{"formula": "non-crystalline S0.56As0.38Ga0.06", "xc": "ML-r2SCAN+D3", "remark": "a learned potential made the glass", "formation energy [eV atom⁻¹]": -0.14}
{"formula": "amorphous As73Ta27 oxynitride with 18% N", "xc": "ML-r2SCAN", "remark": "a learned potential made the glass", "formation energy [eV atom⁻¹]": -1.90}
{"formula": "non-crystalline silicon aluminum oxynitride (Si0.68Al0.32O1.12N0.48)", "xc": "ML-r2SCAN", "remark": "a learned potential made the glass", "formation energy [eV atom⁻¹]": -2.32}
{"formula": "non-crystalline Se0.77Si0.13S0.07Ge0.03", "xc": "ML-r2SCAN+D3", "remark": "a learned potential made the glass", "formation energy [eV atom⁻¹]": -0.13}